Formula	Space group	System	Theory	Remark	Result
K2PbIn2O6	Cmcm, orthorhombic	-	ML-r²SCAN	-	bulk modulus B0 78 GPa
Zn2CoAg	F-43m	-	ML-r²SCAN	without LO-TO splitting	highest optical phonon frequency at Γ 219 cm-1
LiSrB3As	I4/mmm, tetragonal	-	ML-r2SCAN+rVV10	-	shear modulus G 48.3 GPa
a-Si31.3Ba3.1O65.6	-	-	ML-r2SCAN+rVV10	a learned potential made the glass	E_form -3.01 eV atom⁻¹
strontium oxide (100)/rhombohedral barium titanate (11-20) stack	-	-	ML-r2SCAN+rVV10 with HSE06 band edges	-	Ev(SrO) - Ev(BaTiO3) 1.23 eV
MgNa2Te2 (210)	Pnma, orthorhombic	from the bulk band edges	ML-r2SCAN+rVV10	-	E_vac − E_VBM 5.02 eV
Ba3Nb18Pt2O10	Pmmn	-	ML-r²SCAN	-	ħω_p 2.43 eV
Ta4Co3 (20-21)	P6/mmm, hexagonal	-	ML-r²SCAN	-	WF 4.30 eV
Nb2Se3 on diamond(110)	-	-	ML-r2SCAN with HSE06 band edges	this method failed a lab check	n-type barrier height 3.79 eV
Ga2AlAs3	I-4m2, tetragonal	single Al ↔ Ga site swap, charge: 0	ML-r2SCAN+rVV10	-	formation energy of a pair of neighbouring anti-site defects 0.00 eV
ZrMn8V3N10	Pc	neutral V vacancy, V-rich	ML-r²SCAN	-	E_f 2.95 eV
Sc0.9Ti0.1O1.55–silicon interface	-	-	ML-r2SCAN with hybrid band edges	a learned potential made the glass; this method failed a lab check	conduction band offset (Sc0.9Ti0.1O1.55 relative to Si) 1.26 eV